Estimates for ideal, clean interfaces

Al(110) on a Ta$_2$B(101) substrate by ML-predicted r2SCAN+rVV10 => ideal work of separation (W$_{sep}$) 4 J m-2
BaPdS$_2$(110) on an AlN(0001)A substrate by ML-predicted r2SCAN+rVV10 => ideal work of separation (W$_{sep}$) 1 J m-2
PtSi(100) on an InP(100) substrate by ML-predicted r2SCAN+rVV10 (remark: this method failed a lab check: work of separation) => ideal work of separation (W$_{sep}$) 2 J m-2
Ti$_2$GaC(0001) on an AlSb(100) substrate by ML-predicted r2SCAN+rVV10 (remark: this method failed a lab check: work of separation) => ideal work of separation (W$_{sep}$) 2.9 J m-2